Surrogate-model predictions for real and hypothetical materials.

[ML-RPBE] (001)-oriented Ta8Ba2O11 surface (I4/mmm): ΔE_CO* (RPBE) = -1.9 eV
[ML-RPBE] (10-1)-oriented Sn8Ir23Zn surface (C2): RPBE-calculated oxygen adsorption energy ΔE_O* = 0.6 eV
[an ML model of the study of adsorption in HSE06 (starting from r2SCAN's structures)] (100)-oriented TaZrN2 surface (I-43m): HSE06 adsorption energy of O = -1.5 eV
[an ML model of the study of adsorption in HSE06+D4 (starting from r2SCAN+rVV10's structures)] HfScN2 (R-3m), (10-14) surface: adsorption energy E_ads of CO calculated using HSE06 with the D4 dispersion correction = -0.9 eV
[an ML model of the study of adsorption in HSE06 (starting from r2SCAN+rVV10's structures)] (023)-oriented C4H4CuIN2S surface (P-1): HSE06 adsorption energy of S = 0.7 eV
[ML-RPBE] (100)-oriented P2TeS2 surface (P21/c): RPBE-calculated carbon adsorption energy ΔE_C* = 4.3 eV
[ML-r²SCAN] Cu2Al (P63/mmc), (10-12) surface: ΔE_ads(H2O) at the r²SCAN level = -0.6 eV
[ML-r²SCAN] Al2CuGe4Pd (Cc), (100) surface: O adsorption energy (r2SCAN) = -1.0 eV
[ML-RPBE] Ti3CoIn3 (C2/m), (20-1) surface: RPBE-calculated hydrogen adsorption energy ΔE_H* = -0.6 eV
[ML-r²SCAN] (1110)-oriented RhNiTiGe surface (I-4m2): H adsorption energy (r2SCAN) = -0.7 eV
[ML-r²SCAN] (01-1)-oriented ScC3N5 surface (P1): ΔE_ads(CO) at the r²SCAN level = -0.5 eV
[ML-r²SCAN] (102)-oriented Pd4DyGe3 surface (P4/mmm): H adsorption energy (r2SCAN) = -0.1 eV
[ML-RPBE] (001)-oriented Pt4HfSi2 surface (Pnma): RPBE-calculated nitrogen adsorption energy ΔE_N* = 0.1 eV
[ML-RPBE] BiPtSn (P213), (100) surface: RPBE-calculated hydrogen adsorption energy ΔE_H* = 0.0 eV
[ML-RPBE] FeHfSbO6 (P42nm), (100) surface: ΔE_OH* (RPBE) = 1.1 eV
[ML-r²SCAN] PdAg (P-6m2), (0001) surface: O adsorption energy (r2SCAN) = 1.6 eV
[ML-r²SCAN] (110)-oriented SnRh3Sb2 surface (Cmcm): O adsorption energy (r2SCAN) = 1.2 eV
[ML-RPBE] YTh3As4 (Pm-3m), (100) surface: RPBE-calculated sulfur adsorption energy ΔE_S* = -1.4 eV
[an ML model of the study of adsorption in HSE06+D4 (starting from r2SCAN's structures)] (010)-oriented Ni2GeSb surface (Pbca): adsorption energy ΔE_Cl calculated with HSE06+D4 = -1.0 eV
[ML-RPBE] (11-20)-oriented Al4CdAs4Te surface (R3m): ΔE_OH* (RPBE) = -0.3 eV
[ML-RPBE] CeNi2H6 (P6/mmm), (10-11) surface: RPBE-calculated hydrogen adsorption energy ΔE_H* = 0.0 eV
[an ML model of the study of adsorption in HSE06 (starting from r2SCAN's structures)] (001)-oriented Mo3Nb6Sc surface (P21/m): HSE06 adsorption energy of H = -1.1 eV
[ML-r²SCAN] InPd3Se8 (C2/m), (20-1) surface: S adsorption energy (r2SCAN) = 0.4 eV
[ML-r²SCAN] Cd6Si6Sb9AsP2 (C2), (110) surface: ΔE_ads(CO) at the r²SCAN level = -0.6 eV
[ML-RPBE] Pt2BeGe (Fm-3m), (110) surface: ΔE_CO* (RPBE) = -0.7 eV
[ML-RPBE] Ba2CePuO6 (P21/c), (100) surface: ΔE_CO* (RPBE) = -0.3 eV
[ML-r²SCAN] Ni3HfO5 (Pmma), (001) surface: H adsorption energy (r2SCAN) = 0.0 eV
[ML-RPBE] (105)-oriented Sn2HgLa surface (P4/mmm): RPBE-calculated carbon adsorption energy ΔE_C* = 3.8 eV
[ML-BEEF-vdW, on RPBE's structures] (112)-oriented InZnHfSc surface (P4mm): E_ads(S) from BEEF-vdW = -3.1 eV
[ML-RPBE] Al6Ni4B2Mo2Os (R-3m), (21-31) surface: RPBE-calculated oxygen adsorption energy ΔE_O* = -1.1 eV
[ML-RPBE] (114)-oriented TlFe2Tm6 surface (Immm): RPBE-calculated nitrogen adsorption energy ΔE_N* = -2.7 eV
[ML-BEEF-vdW, on RPBE's structures] (010)-oriented Sn2Tl2Nb3O3 surface (Pmm2): E_ads(H) from BEEF-vdW = 0.2 eV